formula  space group  method  remark  result
W(110) on Sc2O3(110) (bixbyite structure)  -  ML-r²SCAN+rVV10 with HSE06 band edges  -  Φ_Bn 1.75 eV
amorphous In50Zn36Sn14 oxide  -  ML-r²SCAN+rVV10  a learned potential made the glass  density 6.50 g/cm^3
Si₁₂Se₃₇S₅₁ glass  -  ML-r²SCAN with HSE06's shift  a learned potential made the glass; this method failed a lab check  predicted Tauc gap 1.93 eV
glassy Ga₈₄Ge₁₆  -  ML-HSE06  a learned potential made the glass  predicted E_g (without band tails) 1.92 eV
RhGaCd₂O₅  Cmc2₁, No. 36  ML-r2SCAN  -  static dielectric constant ε_0 15.6
Mn₄Ta₅Ti  P4/mmm, No. 123  ML-r2SCAN  -  plasma energy 3.99 eV
interface of ZnCdSe (Zn content 18.75%) with CdMgSe (Cd content 68.75%) on a (001) MgS₀.₇₅Te₀.₂₅ substrate  -  ML-HSE06 + SOC  this method failed a lab check  hole barrier from Zn₀.₁₈₇₅Cd₀.₈₁₂₅Se into Cd₀.₆₈₇₅Mg₀.₃₁₂₅Se 0.22 eV
MgEr on top of GaN(000-1)  -  ML-r2SCAN  -  interfacial energy per unit area (γ_int) -1.38 J/m2